Estimates, from a fitted model

The room-temperature ML-estimated lattice constant c for Co1 La3 O6 S3 W1 (P63/m, no. 176) is approximately 6.24 Å.
The room-temperature ML-estimated lattice constant c for YbCo<sub>2</sub>Al<sub>9</sub> (#191) is approximately 5.18 Å.
The room-temperature ML-estimated lattice constant c for NdAuAl<sub>4</sub> (#191) is approximately 11.22 Å.
The room-temperature ML-estimated lattice constant c for Ge5Nd8Pb4O21 (I4/m) is approximately 8.96 Å.